A Cl-for-S substitution in triclinic GeSeS3 [P1] (at the defect's most favorable μ limit) was studied in ML-r²SCAN+rVV10 with HSE06 band edges (remark: further charges may be stable), where its midgap formation energy equals 1.11 eV. An As-for-Pt substitution in trigonal platinum dioxide [P-3m1] was studied in an ML model of the study of a defect (r²SCAN+rVV10, against HSE06's band edges) (remark: further charges may be stable), where its E_form (mid-gap Fermi level, growth conditions favoring the defect) equals 0.92 eV. F at an interstitial site in trigonal Ca5SnTe6 [P-3m1] was studied in an ML model of the study of a defect (r²SCAN, against HSE06's band edges) (remark: further charges may be stable), where its E_form (mid-gap Fermi level, growth conditions favoring the defect) equals 0.88 eV. Al on C's site in LiB13C2 [Imma] (in the growth that favours it most) was studied in ML-r²SCAN with HSE06 band edges (remark: further charges may be stable), where its midgap formation energy equals 3.15 eV. Within ML-r²SCAN with HSE06 band edges, a Br-for-O substitution in orthorhombic Sc2Se3O12 [Pbcn] (at the defect's most favorable μ limit) (remark: further charges may be stable) is found to have a midgap formation energy of 2.12 eV. Ti on Sc's site in Sc2WO6 [P42/mnm] (in the growth that favours it most) was studied in ML-r²SCAN with HSE06 band edges (remark: further charges may be stable), where its midgap formation energy equals -0.91 eV. Within ML-r²SCAN with HSE06 band edges, an O-for-H substitution in monoclinic C6H8N4 [P21/c] (at the defect's most favorable μ limit) (remark: further charges may be stable) is found to have a midgap formation energy of 1.88 eV. A Eu-for-Ag substitution in tetragonal Ag2MgSiTe4 [I-42m] (at the defect's most favorable μ limit) was studied in ML-r²SCAN+rVV10 with HSE06 band edges (remark: further charges may be stable), where its midgap formation energy equals 1.86 eV. A Nd-for-Ag substitution in tetragonal Ag2ZnTiTe4 [I-42m] (at the defect's most favorable μ limit) was studied in ML-r²SCAN+rVV10 with HSE06 band edges (remark: further charges may be stable), where its midgap formation energy equals 2.44 eV. A N-for-S substitution in trigonal zirconium disulfide [P-3m1] (at the defect's most favorable μ limit) was studied in ML-r²SCAN+rVV10 with HSE06 band edges (remark: further charges may be stable), where its midgap formation energy equals 1.20 eV. A N-for-S substitution in monoclinic ordered AgGaTe1.5S0.5 [C2] (at the defect's most favorable μ limit) was studied in ML-r²SCAN+rVV10 with HSE06 band edges (remark: further charges may be stable), where its midgap formation energy equals 2.04 eV. H at an interstitial site in orthorhombic lanthanum(III) selenide [Fddd] was studied in an ML model of the study of a defect (r²SCAN, against HSE06's band edges) (remark: further charges may be stable), where its E_form (mid-gap Fermi level, growth conditions favoring the defect) equals 1.18 eV. An O vacancy defect in orthorhombic MnO(PO4) [Pnma] (at the defect's most favorable μ limit) was studied in ML-r²SCAN with HSE06 band edges (remark: further charges may be stable), where its midgap formation energy equals 0.53 eV. Within ML-r²SCAN with HSE06 band edges, a Ga-for-Zn substitution in monoclinic BaZn2(PO4)2 [P21/c] (at the defect's most favorable μ limit) (remark: further charges may be stable) is found to have a midgap formation energy of -0.12 eV. A Sr vacancy defect in rhombohedral Sr2O(CN2) [R-3m] (at the defect's most favorable μ limit) was studied in ML-r²SCAN with HSE06 band edges (remark: further charges may be stable), where its midgap formation energy equals 2.88 eV. Within an ML model of the study of a defect (r²SCAN+rVV10, against HSE06's band edges), H at an interstitial site in orthorhombic AgGaSSe [I212121] (remark: further charges may be stable) is found to have an E_form (mid-gap Fermi level, growth conditions favoring the defect) of 1.40 eV.